Estimated by a model fitted to DFT

surrogate r²SCAN+rVV10 gives the hexagonal PtSb(10-11)/orthorhombic CrB(010) interface a work of separation of 3.18 J/m².
surrogate r²SCAN+rVV10 predicts that the rhombohedral KLuS2(10-14)/cubic SrTiO3(110) interface has a work of separation of 0.75 J/m².
surrogate r²SCAN+rVV10 gives P-6m2 WN(0001) on P-1 HfZrO4(101) [baddeleyite (-101)] (remark: this method failed a lab check: work of separation) a work of separation of 2.33 J/m².
surrogate r²SCAN+rVV10 gives the monoclinic Co2Al9(001)/face-centered cubic Al(100) interface a work of separation of 3.18 J/m².
surrogate r²SCAN+rVV10 gives Re(0001) on YTaO4(−111) (M′-fergusonite structure) (remark: this method failed a lab check: a work of adhesion's change between two substrates) a work of separation of 1.5 J/m².
surrogate r²SCAN+rVV10 gives the trigonal IrGe4(10-11)/cubic PbSe(100) interface (remark: this method failed a lab check: work of separation) a work of separation of 0.78 J/m².
surrogate r²SCAN+rVV10 predicts that the cubic Co2MnGa(111)/tetragonal Pr2O2Te(101) interface (remark: this method failed a lab check: work of separation) has a work of separation of 1.58 J/m².
surrogate r²SCAN+rVV10 predicts that I-4 ZnIn2Se4(001) on Fm-3m NaCl(110) has a work of separation of 0.54 J/m².
surrogate r²SCAN+rVV10 gives the cubic PdCu3(110)/polar orthorhombic ZrO2(100) interface (remark: this method failed a lab check: work of separation) a work of separation of 1.3 J/m².
surrogate r²SCAN+rVV10 predicts that Pm-3n W(100) on P-3m1 CaMg2N2(10-11) (remark: this method failed a lab check: work of separation) has a work of separation of 2.54 J/m².
surrogate r²SCAN+rVV10 predicts that the L12-ordered CuAu3(100)/CuAu-type NbIr(101) interface has a work of separation of 3.55 J/m².
surrogate r²SCAN+rVV10 predicts that the tetragonal Hf3Ge2(110)/cubic ScSe(100) interface has a work of separation of 1.74 J/m².